Output of a DFT surrogate for known or invented materials.

ML-r2SCAN+rVV10 with HSE06 band edges run on Ir(111) on NaCl(110) (rock salt structure) finished: n-SBH = 3.23 eV
ML-r2SCAN with HSE06 band edges run on ruthenium diboride deposited on indium phosphide (001) (remark: this method failed a lab check) finished: n-SBH = 0.32 eV
ML-r2SCAN and r2SCAN+rVV10 run on NbSbF10 (space group Cmmm) finished: static εr = 4.90
ML-r2SCAN+rVV10 run on C4H5ON2Br (space group P-1, No. 2) finished: elastic shear modulus = 6.2 GPa
ML-r²SCAN run on LiSrGaO3 (space group Cc) finished: effective mass of electrons = 0.44 m₀
ML-r²SCAN run on Si3Hf on a-SiO2 (remark: a learned potential made the glass) finished: work of separation with slabs frozen at the interface geometry = 0.67 J/m²
ML-r²SCAN run on Ba3Be3In3N7(11-21) surface (space group P31, No. 144) finished: IP = 3.22 eV
ML-r2SCAN+D3 run on amorphous As36Se27S27Si10 (remark: a learned potential made the glass) finished: estimated energy gap excluding band tails = 1.96 eV
ML-HSE run on Mn2PO4 (space group P-1, No. 2) finished: optical permittivity ε_opt = 3.21
ML-r2SCAN with HSE06's shift run on amorphous Si12Ge4Te84 (remark: a learned potential made the glass; this method failed a lab check) finished: estimated optical band gap Eg from the Tauc plot = 0.68 eV
ML-r²SCAN run on Ga8SiO14 (space group Pmc21) finished: estimated energy band gap = 2.74 eV
ML-r²SCAN run on ordered Hf2CoSb0.5As0.5 (space group Pm, No. 6) finished: unscreened plasma frequency = 2.25 eV
ML-r²SCAN run on Ba8CoAl2 (space group Immm, No. 71) finished: enthalpy of formation = 0.03 eV per atom
ML-r2SCAN+rVV10 with HSE06 band edges run on ML molybdenum diselenide in contact with rhodium(100) (remark: this method failed a lab check) finished: n-SBH = 0.90 eV
ML-HSE06 on a learned potential's paths run on Ac4Be3O9 (space group I213), Be migration by the vacancy mechanism, charge: 3, path: the easiest finished: activation barrier for hopping = 1.93 eV
ML-r2SCAN with HSE06 band edges run on RhTe on GaN(0001) (remark: this method failed a lab check) finished: n-SBH = 0.26 eV
an ML model of a dielectric-dependent hybrid + SOC run on β-Al0.75In0.25GaO3/β-Al1.25Ga0.75O3 heterojunction on β-Al0.5Ga1.5O3(010) (remark: this method failed a lab check) finished: conduction band step from β-Al0.75In0.25GaO3 to β-Al1.25Ga0.75O3 = 0.84 eV
ML-r2SCAN+rVV10 with HSE06 band edges run on barium hexafluorogermanate (01-12) (R-3m)/InGaP2(112) (P-4m2) [zincblende (110)] stack finished: valence band step from InGaP2 to BaGeF6 = -5.57 eV
ML-r2SCAN+rVV10 run on Cr15H12N2O (space group P-1, No. 2) finished: enthalpy of formation = -0.17 eV per atom
ML-r²SCAN run on amorphous SiO2/HfO2 with a mixed-oxide dipole layer (75% Ga, 25% La) (remark: a learned potential made the glass; this method failed a lab check; the HfO2 is largely crystalline) finished: ΔVt = -0.154 V
ML-r2SCAN with HSE06 band edges run on Ba2Y2S5 (space group Pnma), Fr on Ba's site (remark: further charges may be stable) finished: acceptor level (1-/0) above Ev = 0.48 eV
ML-r2SCAN+rVV10 run on amorphous Si86Ca14 oxynitride with 27% N (remark: a learned potential made the glass) finished: ΔE_form = -2.45 eV per atom
an ML model of a learned potential run on amorphous Al2O3-SiO2-TiO2 (molar ratio 34.2:56.4:9.4) finished: mass density = 2.55 g/cm³
ML-r2SCAN with hybrid band edges run on a-Ti0.6Ca0.4O1.16N0.29 in contact with 4H-SiC (remark: a learned potential made the glass; this method failed a lab check) finished: conduction band step from 4H-SiC to Ti0.6Ca0.4O1.16N0.29 = -0.43 eV
ML-r2SCAN+rVV10 run on CoLi2S3Br (space group R-3m, No. 166) finished: K0 = 48.8 GPa
ML-G0W0 with spin-orbit coupling run on In5As3Se3 (space group Cm) finished: estimated energy band gap = 0.95 eV
ML-r2SCAN+rVV10 run on ZnMn3Te4(111) surface (space group P-43m, No. 215) finished: IP = 5.41 eV
ML-r2SCAN with HSE06's shift run on amorphous Al0.68Y0.23Si0.09O0.62N0.62 (remark: a learned potential made the glass; this method failed a lab check) finished: estimated optical band gap Eg from the Tauc plot = 4.24 eV
ML-r²SCAN run on CsNbV2O8 (space group P-3m1) finished: effective mass of electrons = 1.20 m₀
ML-HSE run on AlRuO5 (space group Fmm2, No. 42) finished: estimated energy band gap = 0.79 eV
ML-HSE run on Li4TaNb3O12 (space group R3), W on Nb's site (remark: further charges may be stable) finished: acceptor level (1-/0) above Ev = 4.46 eV
ML-r2SCAN with HSE06 band edges run on Mg2Al4Si5O18 (space group Cccm, No. 66), hydrogen interstitial defect, growth conditions giving the lowest defect formation energy (remark: further charges may be stable) finished: formation energy with the Fermi level at midgap = 1.36 eV